Estimates for ideal, clean interfaces

Calculations on Pm-3m VTc(110)/P6₃mc BeO(11-20) with ML-estimated r2SCAN+rVV10 (remark: this method failed a lab check: work of separation) yield a work of separation of 1.23 J m-2.